Rough figures, taken from calculations and perturbed at random.

According to approximate HSE, the energy change on moving the impurity from the interior of GaAs to the interior of Al0.5Ga0.5As for Fe replacing Al or Ga at the interface of Al0.5Ga0.5As grown on GaAs(001) (1.56·10¹⁴ at./cm²) equals -0.14 eV.
Modelling Pd3Mn on amorphous Al2O3 (remark: a learned potential made the glass) with approximate r²SCAN, one finds that the W_sep (unrelaxed) is about 1.38 J/m^2.
For the boron dopant replacing silicon at site 1 of atomic plane 4 (coordinated by 4 Si) at the interface between silicon and amorphous Ti0.50Si0.50, sample 26, the segregation energy relative to the bulk at the approximate HSE06 (VASP, unrelaxed, k points: 2) level of theory is -1.09 eV.
Applied to tetragonal iron platinum (100) on a monoclinic lanthanum tantalate (001) substrate (remark: this method failed a lab check: a barrier's change between two metals on one substrate), approximate r2SCAN+rVV10 with HSE06 band edges gives the φ_Bn as about -0.20 eV.
In the approximate r2SCAN+rVV10 with HSE06 band edges description of the Td-MoTe2/single-layer tin disulfide junction (remark: this method failed a lab check: a barrier's change between two contacts, against spectra), the φ_Bn is 0.22 eV.
